Surrogate-model predictions

ML-r2SCAN+rVV10 gives MnIr(110)/RbNdSe2(10-14) (remark: this method failed a lab check: work of separation) a work of separation W_sep of 1.39 J/m².

ML-r2SCAN+rVV10 gives Cmcm Sr3Sn2O7(100) on Fm-3m RbH(100) a work of separation W_sep of 0.83 J/m².

ML-r2SCAN+rVV10 predicts that InNbO4(010)/Cs2O(0001) has a work of separation W_sep of 0.44 J/m².

ML-r2SCAN+rVV10 predicts that ZrTe(10-10)/Al(111) has a work of separation W_sep of 0.59 J/m².

ML-r2SCAN+rVV10 gives MgO(100)/OsAs2(101) a work of separation W_sep of 0.66 J/m².

ML-r2SCAN+rVV10 gives Pd2Ge(10-10)/YB2(10-11) a work of separation W_sep of 3.09 J/m².

ML-r2SCAN+rVV10 predicts that Fm-3m RbI(100) on Fm-3m Cs2TeCl6(111) has a work of separation W_sep of 0.17 J/m².

ML-r2SCAN+rVV10 gives Mo(110)/TlBiS2(10-14) (remark: this method failed a lab check: work of separation) a work of separation W_sep of 2.78 J/m².